Estimates for ideal, clean interfaces

Q: What does ML-predicted r2SCAN+rVV10 give for NiAs(10-11) deposited on Ti2C(110)?
A: The work of separation is 4.46 J/m².

Task: estimate the ML-predicted r2SCAN+rVV10 result for ZrSi2(021) deposited on Rh(110).
Answer: work of separation 4.77 J/m²

Task: estimate the ML-predicted r2SCAN+rVV10 result for Na3OCl(100) deposited on Xe(110).
Answer: work of separation 0.16 J/m²

Task: estimate the ML-predicted r2SCAN+rVV10 result for Sn(100) deposited on RuAl(100).
Answer: work of separation 4.44 J/m²